Estimated by a model fitted to DFT

{"compound": "silicon", "system": "V_Si vacancy next to a Cu interstitial", "method": "ML-predicted HSE06", "E_B (neutral) [eV]": 2.01}
{"compound": "fluorite CaF2", "system": "complex of the Cd-on-Ca substitution and H at an interstitial site at nearest-neighbour separation", "method": "estimated HSE06", "binding energy (attraction positive) for Cd_Ca(-2) + H_i(-1) → Cd_Ca–H_i(-3) [eV]": -0.62}